A fitted model's guesses for real and hypothetical materials (not simulated directly)

[ML-r2SCAN+rVV10] Rh(001) on a Mo-terminated A15-structured Mo3Si(001) substrate (remark: this method failed a lab check): interfacial cleavage energy = 5.1 J/m^2
[ML-HSE06] a-La0.45Al0.39Si0.16O1.58 (remark: a learned potential made the glass): predicted gap with tail states = 5.4 eV
[ML-r2SCAN with HSE06 band edges] ZnGa4As4S in R3m, Zr on Ga's site (remark: further charges may be stable): (1+/0) CTL above the VBM = 1.2 eV
[ML-r2SCAN+rVV10] 2L-FeHBr (remark: this method failed a lab check): reversible work of separation per unit interface area = 0.24 J/m^2
[ML-r²SCAN] VGe2 contact to ZnO(10-10): interface energy = 1.1 J/m^2
[an ML model of a dielectric-dependent hybrid + SOC] Ba0.5Sr0.5TiO3/KTaO3 on SrGeO3(001) (remark: this method failed a lab check): barrier height for holes going from the first layer to the second layer = 0.6 eV
[ML-r2SCAN+rVV10] NaLiAg2Cl4 in Pmn2_1: m_e* = 0.4 mₑ
[ML-r2SCAN+U] Co2CuBF10 in C2/c: m_e* = 11 mₑ
[ML-r2SCAN+U] CoPdPt2O6 in Cmmm: m_e* = 2.8 mₑ
[ML-r2SCAN+D4] AlSbTeO6 in P312: predicted VBM–CBM gap = 2.0 eV
[ML-r2SCAN+rVV10] MgSe (magnesium selenide) in I4/m: ΔH_f = -1.4 eV per atom
[ML-r²SCAN] Be2TaN3 in I4/m: high-frequency dielectric constant ε_∞ (r2SCAN) = 5.7